A fitted model's guesses for materials that may not exist (not first-principles results).

β-gallia-type Ga2O3(010)/Zr(0001) interface by ML-r2SCAN+rVV10 (remark: this method failed a lab check) => ideal work of separation 3.85 J m-2
amorphous Zn62Mg25Ga13 oxide by ML-r2SCAN meta-GGA (remark: a learned potential made the glass) => εs 11.3